Calculated results with some random noise added

HfZrO4 (Pc), N in place of one O atom beside an Al_Hf substitution, an ordered alloy by approximate HSE06 => binding energy (Fermi level at the conduction band's bottom) -0.33 eV
diamond, Al on C's site next to interstitial C by approximate HSE06 => binding energy with pair and constituents neutral 2.8 eV
w-AlN, C on the N sublattice in the first coordination shell of S occupying one N site by approximate HSE06 => binding energy (positive if they attract) (C_N(+1) + S_N(+1) → C_N–S_N(+2)) -0.11 eV
β-Si3N4, Al on Si's site next to Al on Si's site by approximate HSE06 => binding energy for all-neutral constituents 0.67 eV
monoclinic ZrO2, Ga substituting for Zr with the Hf-on-Zr substitution as its nearest neighbour by approximate HSE06 => stabilization energy of the pair in Ga_Zr(-1) + Hf_Zr(0) → Ga_Zr–Hf_Zr(-1) -0.02 eV
wurtzite ZnO (P63mc), Na_Zn-Zn_i pair by approximate HSE06 (remark: Na_Zn–Zn_i(+1) has rearranged away from the named sites; a level of Na_Zn may be missing) => binding energy for E_F pinned at mid-gap 2.25 eV
3C-SiC, interstitial H and the Si monovacancy side by side by approximate HSE06 (remark: v_Si–H_i can rearrange into a lower defect; v_Si can rearrange into a lower defect) => binding energy (attraction positive) for v_Si(-1) + H_i(+1) → v_Si–H_i(0) 4.18 eV
quartz-type GeO2, complex of N substituting for O and Hf occupying one Ge site at nearest-neighbour separation by approximate HSE06 (remark: the host may rearrange around Hf_Ge–N_O(+2); the host may rearrange around N_O(+2)) => binding energy (positive if they attract) (Fermi level at the host's own trapped hole's level) 0.58 eV
bixbyite Y2O3, Al_Y-V_Y pair by approximate HSE06 (remark: the host may rearrange around Al_Y–v_Y(0); the host may rearrange around v_Y(+2); a lower state of v_Y(+2) may be missing) => binding energy (positive if they attract) (Fermi level at the host's own trapped hole's level) -1.2 eV
bulk hexagonal BN, complex of a single B atom replacing N and one O atom in place of a host N atom at nearest-neighbour separation by approximate HSE06 => neutral binding energy 3.06 eV
wurtzite GaN, scandium replacing a gallium atom beside fluorine replacing a nitrogen atom by approximate HSE06 => fixed-charge binding energy (q = 0) 0.78 eV
rock-salt MgO, Sc on the Mg site beside B on the Mg site by approximate HSE06 => energy lowering upon pairing, B_Mg(-1) + Sc_Mg(+1) → B_Mg–Sc_Mg(0) 0.61 eV
alpha-quartz SiO2 (P3221), Mg occupying one Si site adjacent to the C_O substitutional defect by approximate HSE06 (remark: C_O–Mg_Si(-3) may not be converged) => pair binding energy at total charge -3 -2.03 eV
hexagonal La2O3 (P-3m1), complex of Hf in place of one La atom and substitutional N on the O sublattice by approximate HSE06 (remark: the host may rearrange around Hf_La–N_O(+6); Hf_La–N_O(+6) may not be converged; the host may rearrange around N_O(+5); N_O(+5) may not be converged) => energy gain upon Hf_La(+1) + N_O(+5) → Hf_La–N_O(+6) 0.55 eV
zinc-blende GaAs, Se_As-Si_As complex by approximate HSE06 => binding energy (positive if they attract) (Se_As(+1) + Si_As(-1) → Se_As–Si_As(0)) 0.16 eV
rhombohedral LaAlO3, one F atom in place of a host O atom next to an empty O lattice site by approximate HSE06 => binding energy of the +2 complex -0.56 eV